This document contains no calculations or measurements, only machine-learned estimates of what each named method would give. Some random noise has been added.

For a single Bi atom replacing Si at the Sc3In/Si(110) interface (remark: an idealized interface), we find the estimated r2SCAN dopant segregation energy (best interface site relative to the semiconductor interior, negative if the interface is preferred) to be -1.0 eV.
[estimated HSE06] The neutral binding energy (referenced to the two isolated neutral defects, positive if pairing is favoured) for Fe at an interstitial site in the first coordination shell of Cd at a site normally held by Ce in fluorite CeO2 is about 4.1 eV.
[estimated HSE06] The complex binding energy (sum of the two neutral formation energies minus that of the neutral pair) for a defect pair in θ-Al2O3 with a single In atom replacing Al next to Mo at an interstitial site is 0.9 eV.
In this work, the interfacial segregation energy (energy at the preferred interface site, taking the semiconductor interior as zero) for the amorphous Al0.6Si0.4O1.7/Si(001) heterointerface hosting As occupying one Si site (remark: an idealized interface; a learned potential made the glass) at the estimated r2SCAN level is -0.52 eV.
The table lists the estimated r2SCAN segregation energy (energy change on moving the dopant from inside the semiconductor to its most stable interface site) for the Nb6C5/Si(111) interface with Au at an interstitial site (remark: an idealized interface) as -2.8 eV.
The estimated HSE06 value of the binding energy (energy released when two neutral defects form a neutral pair) for the 1NN complex of the Hf-on-Mo substitution with a single Pt adatom in monolayer MoSe2 is 1.91 eV.
System: substitutional S placed at the V3Ge-on-SiGe(110) interface (remark: an idealized interface); functional: estimated r2SCAN; segregation energy (minimum dopant energy over interface sites minus its energy within the semiconductor): -2.3 eV.
This section concerns the Hf_i defect at the junction of HfGe (FeB type) and Si(001) (remark: an idealized interface), whose interface segregation energy (referenced to the dopant inside the semiconductor, negative if the best interface site attracts it) in estimated r2SCAN is -3.7 eV.
If you need the pair binding energy (energy of the isolated neutral defects minus that of the neutral pair) for an interstitial Hf atom with the Mn_Mo substitutional defect as its nearest neighbour in bulk 2H-MoS2, estimated HSE06 gives 1.2 eV.
At the estimated r2SCAN level, the separation energy per unit area (after relaxation, impurity kept on the side that minimizes the energy) for an interface holding 4.0 atoms of N per square nanometre between Co(0001) and Y2SiO5(-111) (X2 oxyorthosilicate structure) (remark: not checked against measurements) is about 0.9 J/m².
Evaluating the best-site segregation energy for the Ni_i defect at the plane of contact between Ir (fcc) and SiGe(110) (remark: an idealized interface) with estimated r2SCAN gives about -1.5 eV.
System: the 1NN complex of Hf at an interstitial site with an interstitial Li atom in wurtzite AlN; functional: estimated HSE06; neutral-state binding energy: about 0.1 eV.
With estimated HSE06, the pair binding energy (energy of the isolated neutral defects minus that of the neutral pair) for the Na_i defect and a substitutional Cd atom in adjacent positions in the Ge lattice is 1.6 eV.
The value we adopt for the estimated HSE06 defect-pair binding energy (all species neutral, positive for attraction) of Ru occupying one Ca site and Ni occupying one Ca site side by side in fluorite CaF2 is 1.4 eV.
The defect-pair binding energy (all species neutral, positive for attraction) that estimated HSE06 assigns to Ta at a site normally held by Ge and Ba occupying one Ge site in adjacent positions in the germanium lattice is about 2.89 eV.
For the WGe2/Si(111) interface with B at an interstitial site (remark: an idealized interface), the bulk-to-interface segregation energy expected from estimated r2SCAN is -3.80 eV.
With estimated r2SCAN, the segregation energy (best interface site versus semiconductor bulk, negative values favour pile-up) for the ZrGa/Si(110) heterointerface hosting one Bi atom in place of a host Si atom (remark: an idealized interface) is -0.99 eV.
The estimated HSE06 number for the neutral-pair binding energy of Sb at a site normally held by In next to the Bi-on-O substitution in bixbyite In2O3 is 0.24 eV.
